Yb7Sc4Ga6Pd21 [Fd-3m] by ML-DFT-r2SCAN (remark: without LO-TO splitting) → ω_max(Γ) 248 cm^-1
SnZrSiO₆ [#13], neutral vacancy on the O sublattice, μ_O at the O-rich limit by ML-DFT-r2SCAN → formation enthalpy 4.46 eV
tetragonal tungsten bronze Ta₄ZrBa₃O₁₅ by ML-DFT-r2SCAN → high-frequency dielectric constant ε∞ (r2SCAN) 4.79
RuZrO₄ [#29] by ML-DFT-r2SCAN → enthalpy of formation -2.40 eV/atom
Zr3Ti2Ga4 [C2/m] by ML-DFT-r2SCAN → enthalpy of formation -0.58 eV/atom
amorphous MgN (atomic ratio Mg:N = 36:64, 2.488 g/cm3) by ML-DFT-r2SCAN (remark: a learned potential made the glass) → static dielectric constant 11.6
In₃Rh₆Zn₃Si₄ [#216] by ML-DFT-r2SCAN → elastic shear modulus 46.4 GPa
β-In0.5Ga1.5O3/β-Al0.5In0.25Ga1.25O3 on β-Ga2O3(−201) by an ML model of a dielectric-dependent hybrid + spin-orbit coupling (remark: this method failed a lab check) → conduction-band offset (β-Al₀.₅In₀.₂₅Ga₁.₂₅O₃ minus β-In₀.₅Ga₁.₅O₃) 0.44 eV
AlSc₃B₅ [#189] by ML-r2SCAN+rVV10 → enthalpy of formation -0.78 eV/atom
amorphous Hf₂₈.₇Sn₄.₇O₆₆.₇ by ML-r2SCAN with HSE06's shift (remark: a learned potential made the glass; this method failed a lab check) → estimated Tauc gap energy ET 4.77 eV
C₆H₁₀S [#15] by ML-r2SCAN+rVV10 → enthalpy of formation -0.08 eV/atom
Sc₃Si₃GeRh₂O₁₄ [#62] by ML-r2SCAN, quasi-harmonic to first order → mean linear thermal expansion coefficient at 300 K from r2SCAN 5.0 ppm/K
Re₃Ca₃Si₂O₁₃ [#8] by ML-DFT-r2SCAN → hole effective mass mh* 3.7 m_0
HfPbO₄ [#88] by ML-r2SCAN+rVV10 → hole effective mass mh* 3.16 m_0
neodymium [#166], Ni in dilute solid solution by ML-r2SCAN+rVV10 → dissolution energy from the elemental solute 0.58 eV
Co7MgGe8O24 [I4mm], Co migration by the vacancy mechanism, charge: 2, path: the easiest by ML-r2SCAN on a learned potential's paths → migration barrier Em 1.31 eV
Ge₀.₆₅₆₂₅Si₀.₃₄₃₇₅/Ge₀.₃₄₃₇₅Si₀.₆₅₆₂₅ heterojunction, (110) orientation, at the in-plane lattice constant of GaAs₀.₄₃₇₅Sb₀.₅₆₂₅ by ML-HSE06 + spin-orbit coupling (remark: this method failed a lab check) → valence-band offset (Si₀.₃₄₃₇₅Ge₀.₆₅₆₂₅ minus Si₀.₆₅₆₂₅Ge₀.₃₄₃₇₅) 0.18 eV
BaHfTi3O9 [P-6c2], O vacancy by ML-DFT-HSE06 (remark: further charges may be stable) → (−1/0) CTL above the VBM 4.25 eV
Zn₂CdP₂ [#164] by ML-DFT-HSE06 → high-frequency dielectric constant 12.2
Al₄TiCa [#129] by ML-DFT-r2SCAN → bulk modulus B 71 GPa
nickel containing dissolved scandium at 750 kelvin by ML-DFT-r2SCAN → free energy change per solute atom on segregation from the bulk to grain boundaries -0.91 eV
Ir₆YCs₃S₁₉ [#146] by ML-DFT-r2SCAN → enthalpy of formation -0.75 eV/atom
NbCrO₅(11̄0) slab [#1] by ML-DFT-r2SCAN → IP 6.92 eV
Mg₀.₃₇₅Hg₀.₆₂₅Se/ZnTe heterojunction, (001) orientation, at the in-plane lattice constant of CdSe₀.₈₇₅Te₀.₁₂₅ by ML-HSE06 + spin-orbit coupling (remark: this method failed a lab check) → valence-band offset (Hg₀.₆₂₅Mg₀.₃₇₅Se minus ZnTe) -0.58 eV